Output of a DFT surrogate for real and hypothetical materials (not calculations).

When Sr(111) on LiAlO2(100) (γ-LiAlO2 structure) is calculated with ML-r2SCAN+rVV10 with HSE06 band edges, the n-SBH is 0.9 eV.
We ran ML-r2SCAN+rVV10 with HSE06 band edges on Sn(100) on GeO2(101) (rutile structure) and found that its n-SBH is 0.6 eV.
We ran ML-r2SCAN+rVV10 with HSE06 band edges on Ru (0001) bonded to LiYF4 (112) and found that its n-SBH is 4.2 eV.
We ran ML-r2SCAN+rVV10 with HSE06 band edges on Au(001) on Y2SiO5(001) (X2 oxyorthosilicate structure) and found that its n-SBH is 4.1 eV.